{"formula": "CaVF6", "sg": "P-1, no. 2", "xc": "ML-r2SCAN+U", "remark": "without LO-TO splitting", "highest zone-center phonon [cm⁻¹]": 645}
{"formula": "Au(111) (Fm-3m)/MnTiO3(0001) (R-3) stack", "xc": "ML-r2SCAN+rVV10 with HSE06 band edges", "remark": "this method failed a lab check", "electron barrier [eV]": 2.1}
{"formula": "PdAu6Sn", "sg": "Amm2, no. 38", "xc": "ML-r2SCAN meta-GGA", "estimated band gap [eV]": 0.0}
{"formula": "Hg0.1875Cd0.8125S/In0.875Al0.125As0.5P0.5 on InP(001)", "xc": "ML-HSE06 + spin-orbit coupling", "remark": "this method failed a lab check", "electron barrier from the first layer into the second [eV]": 0.3}
{"formula": "LaC8O4F4·4H2O", "sg": "P2_1/m, no. 11", "xc": "ML-r2SCAN+rVV10", "formation energy [eV per atom]": -1.3}
{"formula": "non-crystalline 83HfO2·9.9Al2O3·7La2O3", "xc": "ML-r2SCAN+rVV10", "remark": "a learned potential made the glass", "formation energy [eV/atom]": -3.7}
{"formula": "non-crystalline 36.1Bi2O3·63.9PbO", "xc": "ML-r2SCAN+rVV10", "remark": "a learned potential made the glass", "density [g/cm³]": 8.2}
{"formula": "NbY–amorphous Al2O3 interface, with 4.5 O/nm² at the interface", "xc": "ML-r2SCAN meta-GGA", "remark": "a learned potential made the glass", "unrelaxed work of separation [J/m²]": 3.2}